formula; space group; method; elastic constant (C33) [GPa]
Ba4Mg3In3SnPd2; Pmm2; ML-r2SCAN; 51
Sr2CrMoO6; C2/m, monoclinic; ML-r2SCAN+U; 301
Mg6Cd6In14NiAs3; I2_12_12_1, orthorhombic; ML-r2SCAN; 74
BaYbMnGaO5; C2, monoclinic; ML-r2SCAN+U; 204
ScRhGa; Pnma, orthorhombic; ML-r2SCAN; 178
MoAu2Zn; P4/mmm, tetragonal; ML-r2SCAN; 202
Ta3Mo4W; P4/mmm; ML-r2SCAN; 438
Ba2Zn5Tc2Ag5; P4mm, tetragonal; ML-r2SCAN; 83
CaSn4O5; R-3m; ML-r2SCAN+rVV10; 60
Sr3Mg2As4; C2/m, monoclinic; ML-r2SCAN; 85
ZnGaW; C2/m, monoclinic; ML-r2SCAN; 254
BiVO3; P2_1/c, monoclinic; ML-r2SCAN+U; 259
Sr6BaSn(BO3)6; R-3, rhombohedral; ML-r2SCAN; 158
YSc2GaPt; P-3m1; ML-r2SCAN; 128
Al4NiIrIn2; P-6m2, hexagonal; ML-r2SCAN; 182
HoCuAs; P6_3/mmc, hexagonal; ML-r2SCAN; 130
AsScWO6; P-31c, trigonal; ML-r2SCAN+U; 124
Ra3Ca3Bi2N2; P-1, triclinic; ML-r2SCAN+rVV10; 69
OPdZn; P6_3/mmc, hexagonal; ML-r2SCAN; 197
La2PdRh4Si3; P-4m2; ML-r2SCAN; 210
Ni4AlSi; Pmc2_1, orthorhombic; ML-r2SCAN; 318
TiP4Mn5; P4/mmm; ML-r2SCAN; 214
Sr2Sc3V2Bi3S12; C2/m; ML-r2SCAN; 81
Ti5Ba2; I4/mmm; ML-r2SCAN; 47
V7Pd; R-3m, rhombohedral; ML-r2SCAN; 284
Mg2GaTi2S6; C2/m, monoclinic; ML-r2SCAN; 102
C2Ga3Pd4; C2/m, monoclinic; ML-r2SCAN; 223
Sr2Pd4ZnP3; P-4m2, tetragonal; ML-r2SCAN; 151
Y12TiP3Se7S4; P2/m; ML-r2SCAN+rVV10; 131
MgMo6Si6; P6/mmm, hexagonal; ML-r2SCAN; 397
La3Ga2Al; P4/mmm, tetragonal; ML-r2SCAN; 73
Ca4ScFe5; P4/mmm, tetragonal; ML-r2SCAN; 67